Surrogate-model predictions for known or invented materials (not calculations)

ML-r2SCAN meta-GGA run on V4PbO9 [P4/n] finished: band strength A of the most intense IR absorption = 4103 km/mol
ML-r2SCAN meta-GGA run on GaZnO2 [R-3m] finished: band strength A of the most intense IR absorption = 1268 km/mol